Estimates for ideal, clean interfaces

P-31m CaSb2O6(11-20) on R-3m CdCl2(0001)
functional: surrogate r²SCAN+rVV10
work of separation per unit area: 0.2 J/m²

cubic TiIr3(111) with a cubic Ta(110) overlayer
functional: surrogate r²SCAN+rVV10
work of separation per unit area: 5.7 J/m²

tetragonal CuInSe2(110) with a tetragonal Nb5Se4(100) overlayer
functional: surrogate r²SCAN+rVV10
remark: this method failed a lab check: work of separation
work of separation per unit area: 0.4 J/m²

P63/mmc Ti(0001) on R-3 Y6WO12(10-11)
functional: surrogate r²SCAN+rVV10
remark: this method failed a lab check: work of separation
work of separation per unit area: 3.5 J/m²

hexagonal Hf5Ge3(10-11) with a TiSi2(111) [Fddd] overlayer
functional: surrogate r²SCAN+rVV10
work of separation per unit area: 3.2 J/m²

P3221 SiO2(10-11) on I-42d CdSnAs2(110)
functional: surrogate r²SCAN+rVV10
work of separation per unit area: 1.3 J/m²

Pm-3m LaB6(111) on R-3c InF3(01-12)
functional: surrogate r²SCAN+rVV10
remark: this method failed a lab check: work of separation
work of separation per unit area: 0.8 J/m²

cubic Li(100) with a hexagonal Ti5Si3(10-10) overlayer
functional: surrogate r²SCAN+rVV10
work of separation per unit area: 1.9 J/m²

P4/mbm V3B2(100) on Pm-3m SrHg(110)
functional: surrogate r²SCAN+rVV10
work of separation per unit area: 2.5 J/m²

cubic Ag(111) with a rhombohedral HgIn(01-12) overlayer
functional: surrogate r²SCAN+rVV10
work of separation per unit area: 1.6 J/m²

P6/mmm LaZn5(0001) on Pm-3m ErMg(110)
functional: surrogate r²SCAN+rVV10
work of separation per unit area: 2.7 J/m²

monoclinic HfSe3(10-1) with an orthorhombic CuSe2(010) overlayer
functional: surrogate r²SCAN+rVV10
remark: this method failed a lab check: work of separation
work of separation per unit area: 0.4 J/m²

Ni(111) on top of HfSi(210) (FeB structure)
functional: surrogate r²SCAN+rVV10
remark: this method has passed no lab check, and failed one on pairs that react
interface separation energy: 4 J/m²

cubic Ar(110) with a trigonal Ag2F(01-11) overlayer
functional: surrogate r²SCAN+rVV10
remark: this method failed a lab check: work of separation
work of separation per unit area: 0.2 J/m²

P-6m2 WC(10-10) on Pn-3m Cu2O(110)
functional: surrogate r²SCAN+rVV10
remark: this method failed a lab check: work of separation
work of separation per unit area: 1.7 J/m²

cubic MgPd(100) with a tetragonal MoO2(001) overlayer
functional: surrogate r²SCAN+rVV10
work of separation per unit area: 2.2 J/m²